{"compound": "Mg2Ga2Se5 homobilayer", "method": "ML-r2SCAN+rVV10", "remark": "this method failed a lab check", "work of adhesion [J/m^2]": 0.250}
{"compound": "SnSeS homobilayer", "method": "ML-r2SCAN+rVV10", "remark": "this method failed a lab check", "work of adhesion [J/m^2]": 0.250}
{"compound": "Ge3BrSe8 homobilayer", "method": "ML-r2SCAN+rVV10", "remark": "this method failed a lab check", "work of adhesion [J/m^2]": 0.281}
{"compound": "LuBiSe3 homobilayer", "method": "ML-r2SCAN+rVV10", "remark": "this method failed a lab check", "work of adhesion [J/m^2]": 0.282}
{"compound": "Ta2S3 homobilayer", "method": "ML-r2SCAN+rVV10", "remark": "this method failed a lab check", "work of adhesion [J/m^2]": 0.368}
{"compound": "AgCSO3F3 homobilayer", "method": "ML-r2SCAN+rVV10", "remark": "this method failed a lab check", "work of adhesion [J/m^2]": 0.147}
{"compound": "CrBr2 homobilayer", "method": "ML-r2SCAN+rVV10", "remark": "this method failed a lab check", "work of adhesion [J/m^2]": 0.207}
{"compound": "HfTe2 homobilayer", "method": "ML-r2SCAN+rVV10", "remark": "this method failed a lab check", "work of adhesion [J/m^2]": 0.310}